Estimates, from a fitted model

For each compound: ML-estimated mean atomic volume [Å³ per atom]; ML-estimated melting point [K]
PbSbTe3 is 33 827
HoAs2 is 21 1639
Ba2Ce3Ge7 is 26 1501
Li2Ge2Se5 is 24 820
Ba3Fe2H6N6O18 is 12.2 699
YbMgPd4 [F-43m] is 16.7 1560
Ag2FeKO8Ta2 is 13.0 1481
Hf2HgH6SNI is 15.4 864
Li17Ta5I3N13 is 13.7 1397
K11Be2Sb5 is 38 982
RbGdGeS4 is 26 1302
La3O4 [I-43d] is 16.9 2390
SrNbPd2 [P-6m2] is 20 1466
Cr0.02F6Ga0.98K2Na is 14.0 1234
SrCr3 is 20 1363
HoSeCl is 28 1566
Li3B5SO8 is 10.3 1054
Mg2CoSi2Cl2O6 is 13.9 1458
AgIrNO is 12.7 1356
Au2Se is 23 951
MnBiSeO6 is 12.6 1114
Cs2W2B12O23F6 [P1] is 13.2 901
Zn(AuF4)F is 13.5 720
Co6Te3Br2O12 [P4_2/mbc] is 14.8 1353
Mg2NBr is 15.6 1557
SrAs2(HS2)4 is 20 620
CeCu4P3 is 15.2 1384
Tm2NiRh4Ge2 is 15.8 1753
LiInGeO4 is 11.5 1623
Co6ScGa6 is 13.1 1377
Li4Mg7S12 is 18.7 1276
ScC5Br3F5 is 19.7 515